Q: What does ML-DFT-r2SCAN give for monoclinic Ga<sub>2</sub>Ca<sub>8</sub>Ge (#12)?
A: The crystallographic density D<sub>x</sub> is 2.6 g/cm³.

Task: estimate the ML-DFT-r2SCAN result for orthorhombic Hf<sub>2</sub>ZrCaN<sub>4</sub> (#74).
Answer: stiffness matrix element C<sub>13</sub> 122 GPa